Estimates, from a fitted model

For each compound: ML-estimated thermal conductivity k [W/(m K)]; ML-estimated formation energy [eV atom⁻¹]; ML-estimated θ_D [K]; ML-estimated average atomic volume [Å^3]
Be1 Li1 Na1 S2 (P$\bar{3}$m1) | 3.3, -1.33, 434, 16.67
Cd$_{0.12}$Fe$_{0.88}$Te | 1.5, -0.19, 185, 22.9
Nd$_{0.02}$Yb$_{0.98}$VO$_4$ | 4.2, -3.14, 424, 12.98
BeAl$_{1.99}$Cr$_{0.01}$O$_4$ | 31, -3.43, 1050, 8.13
KAs2H5O6 | 1.5, -1.27, 284, 12.42
Br12 Cl1 Pb2 Rb9 | 0.39, -1.75, 124, 38.7
SnPdS3 | 5.5, -0.49, 216, 21.4
Sc$_{0.57}$Al$_{0.43}$N | 10, -1.89, 827, 10.37
Al2 Ba1 Ge1 Se6 | 0.69, -1.16, 223, 26.6
Te$_{0.51}$Se$_{0.49}$ | 1.7, -0.03, 156, 29.4
Sb$_2$Se$_{1.65}$S$_{1.35}$ (Pnma) | 1.0, -0.27, 189, 25.8
Rb4SrBr3F21 | 0.62, -1.88, 178, 17.35
Co1 La1 Sb3 | 6.2, -0.66, 267, 24.3
KLi$_{0.99}$Rb$_{0.01}$Se | 2.2, -1.41, 270, 24.6
Cs2 Fe3 I12 K1 | 0.58, -0.83, 100, 42.6
Br1 Ir1 O1 | 10, -0.54, 183, 18.52
ZnSnP$_{0.1}$As$_{1.9}$ (I$\bar{4}$2d) | 3.6, -0.25, 285, 25.0
Er2 Ho2 O21 Si6 Yb2 | 4.0, -3.54, 482, 12.65
Er2 Ga2 Lu2 O21 Si6 | 4.3, -3.29, 518, 12.22
C4 Ca1 Ge3 O12 | 3.0, -1.71, 341, 15.07
Co1 Li1 S2 (I$\bar{4}$2d) | 7.0, -0.83, 342, 17.27
Y2Se3 (Fddd) | 2.7, -2.15, 249, 28.1
Ag2 Co1 | 62, 0.22, 252, 15.30
Yb$_{0.03}$Lu$_{0.97}$NbO$_4$ | 3.0, -3.42, 406, 11.89